Learned estimates of DFT results for real and hypothetical materials

[ML-DFT (r2SCAN)] Co0.67In0.18Hf0.15 glass (remark: a learned potential made the glass): formation energy = 0.1 eV/atom
[ML-r²SCAN+rVV10] amorphous Si0.6Ti0.26Na0.14O1.79 (remark: a learned potential made the glass): formation energy = -3.0 eV/atom